Q: What does ML-r2SCAN+U give for the (0001) surface plane of barium molybdenum fluoride (BaMoF6) (R-3, no. 148) (from the bulk band edges)?
A: The ionisation energy is 6.89 eV.

Q: What does ML-r2SCAN+U give for yttrium bismuth nickel oxide (YBiNi2O6) (R3, no. 146)?
A: The electron band mass is 0.50 mₑ.

Q: What does ML-r2SCAN+rVV10 give for tetragonal ZrO2(101) covered by zircon-type YVO4(100) (remark: this method failed a lab check)?
A: The work of separation W_sep is 1.38 J m-2.

Q: What does ML-r²SCAN give for the Co–Si(111) interface, with interfacial Ge?
A: The interface energy E_int is 0.46 J m-2.

Task: estimate the ML-r²SCAN result for crystalline Pd on HfO2, with 4.5 O/nm² at the interface (remark: a learned potential made the glass; this method failed a lab check).
Answer: effective work function 6.06 eV

Q: What does ML-r2SCAN+rVV10 with HSE06 band edges give for CaGeO3(001) [Pnma] covered by tetragonal TiSb2(101), coincidence cell 2 (remark: this method failed a lab check)?
A: The n-type Schottky barrier height is 0.22 eV.

Q: What does ML-r2SCAN+rVV10 give for Mg8NaK3Cs4As8 (P-1, no. 2)?
A: The E_form is -0.79 eV/atom.

Task: estimate the ML-r2SCAN+rVV10 with HSE06 band edges result for cubic InP(100) covered by cubic MgPd(100) (remark: this method failed a lab check).
Answer: n-type Schottky barrier height 0.43 eV

Q: What does ML-r²SCAN give for rubidium trifluoromethanolate (P21/c, no. 14)?
A: The r2SCAN-calculated ε_inf is 1.95.

Task: estimate the ML-r²SCAN result for HfSc8Al12In3 (Cm).
Answer: ħω_p 2.75 eV

Task: estimate the ML-DD-RSH-CAM result for a Li monovacancy in lithium lanthanum arsenide (Li6LaAs3) (P31m, no. 157) (remark: further charges may be stable).
Answer: ε(+1/0) − E_v 0.01 eV

Q: What does ML-r2SCAN+rVV10 give for glassy Sb–Se–S (48 at.% Sb, 17 at.% Se and 35 at.% S) (remark: a learned potential made the glass)?
A: The elastic modulus (E) is 20.9 GPa.